Approximate values from a learned model for materials that may not exist (not simulated directly).

Crystal, Space group, Case, Method, Result
AgBiZrSe4, Imma, at 300 K, ML-DFT-r2SCAN, volumetric specific heat at constant volume 1.47 MJ/(m³ K)
Au₆Co₉La₁₀Ni₃, "Cmmm, #65", -, ML-DFT-r2SCAN, minimum unscreened plasma frequency 1.40 eV